Estimated by a model fitted to DFT

ML-r²SCAN+rVV10 gives a film of orthorhombic BaAg2(011) on monoclinic Mg3P2O8(011) (remark: this method failed a lab check: work of separation) an interfacial work of separation of 0.66 J m⁻². ML-r²SCAN+rVV10 predicts that NiAl(110) on top of GeO2(101) (rutile type) (remark: this method failed a lab check: a work of adhesion's change between two substrates) has an interfacial work of separation of 2.22 J m⁻². ML-r²SCAN+rVV10 predicts that a film of cubic Li2Te(111) on tetragonal BaZrN2(001) has an interfacial work of separation of 0.85 J m⁻². ML-r²SCAN+rVV10 gives Fm-3m HoTe(100) on P63/mmc Ti(10-11) an interfacial work of separation of 2.1 J m⁻². ML-r²SCAN+rVV10 predicts that a film of hexagonal NbSi2(0001) on cubic Al(111) has an interfacial work of separation of 3.09 J m⁻². ML-r²SCAN+rVV10 predicts that a film of rhombohedral RbHoS2(10-14) on cubic Na3OCl(110) has an interfacial work of separation of 0.61 J m⁻². ML-r²SCAN+rVV10 predicts that a film of cubic CuS2(110) on monoclinic NbSe3(001) has an interfacial work of separation of 0.45 J m⁻². ML-r²SCAN+rVV10 gives a film of orthorhombic CaTi2O4(001) on tetragonal NbGa3(101) an interfacial work of separation of 1.53 J m⁻². ML-r²SCAN+rVV10 predicts that P6/mmm YB2(10-11) on I222 Ag2BaSnS4(001) (remark: this method failed a lab check: work of separation) has an interfacial work of separation of 2.23 J m⁻². ML-r²SCAN+rVV10 gives a film of tetragonal YSi2(001) on orthorhombic Bi2Al4O9(100) (remark: this method failed a lab check: work of separation) an interfacial work of separation of 0.32 J m⁻². ML-r²SCAN+rVV10 predicts that a film of cubic Pb(111) on tetragonal CdSnAs2(101) (remark: this method failed a lab check: work of separation) has an interfacial work of separation of 0.73 J m⁻². ML-r²SCAN+rVV10 predicts that P63/mmc Ti(0001) on Fm-3m Ac(110) has an interfacial work of separation of 2.33 J m⁻². ML-r²SCAN+rVV10 gives a film of tetragonal Pt2Si(100) on orthorhombic SrN6(011) (remark: this method failed a lab check: work of separation) an interfacial work of separation of 0.59 J m⁻². ML-r²SCAN+rVV10 predicts that P-3m1 MgO2H2(0001) on P42/mnm TiO2(101) has an interfacial work of separation of 0.44 J m⁻². ML-r²SCAN+rVV10 gives I4/mmm Bi2O2Se(112) on Pnma Cs2S(100) an interfacial work of separation of 0.55 J m⁻². ML-r²SCAN+rVV10 predicts that a film of W(100) [Pm-3n] on orthorhombic Ag2SiO3(001) (remark: this method failed a lab check: work of separation) has an interfacial work of separation of 3.2 J m⁻². ML-r²SCAN+rVV10 gives a film of hexagonal Zr(10-11) on hexagonal ZnS(10-10) (remark: this method failed a lab check: work of separation) an interfacial work of separation of 2.12 J m⁻². ML-r²SCAN+rVV10 predicts that a film of orthorhombic MoGe2(001) on cubic Cr(100) has an interfacial work of separation of 3.85 J m⁻². ML-r²SCAN+rVV10 gives P63/mmc Ti3Al(0001) on Pnma SrZnO2(001) (remark: this method failed a lab check: work of separation) an interfacial work of separation of 3.58 J m⁻². ML-r²SCAN+rVV10 predicts that Fd-3m Bi2Ir2O7(100) on P42/mnm RuIn3(001) (remark: this method failed a lab check: work of separation) has an interfacial work of separation of 3.03 J m⁻². ML-r²SCAN+rVV10 predicts that a film of tetragonal Nb4N5(001) on cubic LaSn3(100) has an interfacial work of separation of 2.1 J m⁻². ML-r²SCAN+rVV10 gives P63/mmc TiSe(10-10) on P2/c MgWO4(11-1) (remark: this method failed a lab check: work of separation) an interfacial work of separation of 1.13 J m⁻². ML-r²SCAN+rVV10 predicts that a film of orthorhombic ZrGe(001) on tetragonal NbAs(001) has an interfacial work of separation of 3.55 J m⁻². ML-r²SCAN+rVV10 predicts that a film of tetragonal BaTiO3(210) on rhombohedral B6P(10-11) has an interfacial work of separation of 1.6 J m⁻². ML-r²SCAN+rVV10 gives Fm-3m Cu(110) on P21/m HfSe3(101) (remark: this method failed a lab check: work of separation) an interfacial work of separation of 1.79 J m⁻². ML-r²SCAN+rVV10 gives a film of hexagonal Cr2AlC(0001) on cubic Nb(110) an interfacial work of separation of 5.14 J m⁻². ML-r²SCAN+rVV10 gives a film of cubic HfW2(100) on orthorhombic Bi2GeO5(110) (remark: this method failed a lab check: work of separation) an interfacial work of separation of 3.5 J m⁻². ML-r²SCAN+rVV10 predicts that a film of cubic RuAl(110) on rhombohedral Ga2O3(0001) (remark: this method failed a lab check: work of separation) has an interfacial work of separation of 1.7 J m⁻². ML-r²SCAN+rVV10 predicts that Pm-3m ScAl3(100) on Fm-3m SrO(100) (remark: this method failed a lab check: work of separation) has an interfacial work of separation of 0.89 J m⁻². ML-r²SCAN+rVV10 predicts that a film of cubic SmRh(100) on orthorhombic ScSi(111) has an interfacial work of separation of 3.54 J m⁻². ML-r²SCAN+rVV10 gives a film of hexagonal VB2(10-12) on trigonal BaZnO2(01-12) (remark: this method failed a lab check: work of separation) an interfacial work of separation of 2.17 J m⁻². ML-r²SCAN+rVV10 predicts that a film of monoclinic As2Te3(001) on orthorhombic Sb2Se3(100) has an interfacial work of separation of 0.22 J m⁻².